# Learned estimates of DFT results for known or invented materials (not calculations)

## monolayer MoSi2N4 on NbN(100)
ML-r²SCAN+rVV10 results
W_ad (unrelaxed): 0.66 J/m^2

## CuZn(110)/monolayer ZrSe₃ junction
ML-r²SCAN+rVV10 results
W_ad (unrelaxed): 1.11 J/m^2

## monolayer ZrSe2 on TiN(100)
ML-r²SCAN+rVV10 results
W_ad (unrelaxed): 1.00 J/m^2

## Ag(100)/monolayer GaS junction
ML-r²SCAN+rVV10 results
W_ad (unrelaxed): 0.47 J/m^2

## ZrC(100)/monolayer BiOI junction
ML-r²SCAN+rVV10 results
W_ad (unrelaxed): 0.38 J/m^2

## monolayer MoSSe (S side down) on Ta2Se
ML-r²SCAN+rVV10 results
W_ad (unrelaxed): 0.37 J/m^2

## Td-WTe₂/monolayer BiOBr junction
ML-r²SCAN+rVV10 results
W_ad (unrelaxed): 0.21 J/m^2

## monolayer GaSe on NiAl(110)
ML-r²SCAN+rVV10 results
W_ad (unrelaxed): 0.32 J/m^2

## Cr(110)/monolayer BiOBr junction
ML-r²SCAN+rVV10 results
W_ad (unrelaxed): 0.90 J/m^2

## Fe(100)/monolayer ZrSe₂ junction
ML-r²SCAN+rVV10 results
W_ad (unrelaxed): 1.62 J/m^2

## Ti₃C₂Cl₂/monolayer PdSe₂ junction
ML-r²SCAN+rVV10 results
W_ad (unrelaxed): 0.21 J/m^2

## Zn(0001)/monolayer WSi₂N₄ junction
ML-r²SCAN+rVV10 results
W_ad (unrelaxed): 0.38 J/m^2

## Ta(111)/monolayer ZrNCl junction
ML-r²SCAN+rVV10 results
W_ad (unrelaxed): 0.99 J/m^2

## Ta(111)/monolayer Bi₂Te₃ junction
ML-r²SCAN+rVV10 results
W_ad (unrelaxed): 4.16 J/m^2

## monolayer TiS3 on ZrTe2
ML-r²SCAN+rVV10 results
W_ad (unrelaxed): 0.28 J/m^2

## TiN(110)/monolayer Sb₂Te₃ junction
ML-r²SCAN+rVV10 results
W_ad (unrelaxed): 1.62 J/m^2

## Rh(110)/monolayer ZrS₂ junction
ML-r²SCAN+rVV10 results
W_ad (unrelaxed): 2.37 J/m^2

## monolayer h-BN on Fe(100)
ML-r²SCAN+rVV10 results
W_ad (unrelaxed): 0.75 J/m^2

## monolayer MoSi2N4 on Al(110)
ML-r²SCAN+rVV10 results
W_ad (unrelaxed): 0.28 J/m^2

## Al(110)/monolayer BiOBr junction
ML-r²SCAN+rVV10 results
W_ad (unrelaxed): 0.31 J/m^2

## Sb(0001)/monolayer WSSe (S side down) junction
ML-r²SCAN+rVV10 results
W_ad (unrelaxed): 0.25 J/m^2

## Ni(100)/monolayer HfS₂ junction
ML-r²SCAN+rVV10 results
W_ad (unrelaxed): 1.76 J/m^2

## AuAl₂(111)/monolayer WSi₂N₄ junction
ML-r²SCAN+rVV10 results
W_ad (unrelaxed): 0.30 J/m^2

## TiC(100)/monolayer BiOBr junction
ML-r²SCAN+rVV10 results
W_ad (unrelaxed): 0.33 J/m^2

## As(0001)/monolayer PtTe₂ junction
ML-r²SCAN+rVV10 results
W_ad (unrelaxed): 0.30 J/m^2

## Rh(100)/monolayer MoSi₂N₄ junction
ML-r²SCAN+rVV10 results
W_ad (unrelaxed): 0.62 J/m^2

## ZrTe₂/monolayer GaS junction
ML-r²SCAN+rVV10 results
W_ad (unrelaxed): 0.23 J/m^2

## monolayer arsenene on AuIn2(111)
ML-r²SCAN+rVV10 results
W_ad (unrelaxed): 0.49 J/m^2

## monolayer ZrNCl on Sb(01-12)
ML-r²SCAN+rVV10 results
W_ad (unrelaxed): 0.27 J/m^2

## monolayer GaTe on Sb(0001)
ML-r²SCAN+rVV10 results
W_ad (unrelaxed): 0.21 J/m^2

## RuO₂(110)/monolayer GaTe junction
ML-r²SCAN+rVV10 results
W_ad (unrelaxed): 0.40 J/m^2

## monolayer α-In2Se3 (tetrahedral In down) on Bi(01-12)
ML-r²SCAN+rVV10 results
W_ad (unrelaxed): 0.28 J/m^2